Machine-learning estimates, not calculations

| compound | functional | remark | W_sep [J/m²] |
|---|---|---|---|
| Im-3m V(110) on F-43m BN(100) | estimated r2SCAN+rVV10 | this method failed a lab check: work of separation | 5.09 |
| Mg4Ta2O9 (0001) [P-3c1] on TeO3 (0001) [R-3c] | estimated r2SCAN+rVV10 | - | 1.88 |
| Ti3AlN (100) [Pm-3m] on Ba3V2O8 (0001) [R-3m] | estimated r2SCAN+rVV10 | this method failed a lab check: work of separation | 0.79 |
| CuAl (11-2) [C2/m] on Nb3Se4 (10-10) [P63/m] | estimated r2SCAN+rVV10 | - | 1.74 |
| Cu2SnTe3 (010) [Imm2] on CuAlTe2 (110) [I-42d] | estimated r2SCAN+rVV10 | this method failed a lab check: work of separation | 0.93 |
| Pm-3m NdHg(110) on Pnnm PtGe2(010) | estimated r2SCAN+rVV10 | - | 2.09 |
| Bi3Se4 (0001) [R-3m] on WSi2 (110) [I4/mmm] | estimated r2SCAN+rVV10 | - | 1.47 |
| Ca (111) [Fm-3m] on ErMg (111) [Pm-3m] | estimated r2SCAN+rVV10 | - | 1.46 |
| F-43m ScPdSb(100) on Fm-3m BaF2(110) | estimated r2SCAN+rVV10 | - | 0.79 |
| P4/nmm PrOI(001) on I-42d ZnGeAs2(100) | estimated r2SCAN+rVV10 | - | 0.24 |
| AlB2 (10-11) [P6/mmm] on Mg2Ge (110) [Fm-3m] | estimated r2SCAN+rVV10 | this method failed a lab check: work of separation | 1.35 |
| Ba2Nb5O9 (001) [P4/mmm] on YCuO2 (11-20) [P63/mmc] | estimated r2SCAN+rVV10 | this method failed a lab check: work of separation | 1.55 |